Estimated by a model fitted to DFT

{"formula": "monoclinic HfO2", "sg": "P21/c", "case": "1NN complex of Nb substituting for Hf with Ta on the Hf sublattice", "xc": "ML-HSE06", "binding energy in the neutral charge state [eV]": 0.37}
{"formula": "4H-SiC", "case": "N_C substitution paired with an extra, interstitial Co atom", "xc": "ML-estimated HSE06", "pair binding energy at total charge 0 [eV]": 0.98}